Q: What does ML-r2SCAN give for LaNdSc2O6 (No. 11)?
A: The volume is 13.0 Å³/atom.

Q: What does ML-r2SCAN give for WRh3 (No. 187)?
A: The interband ε2 (3 eV) is 25.9.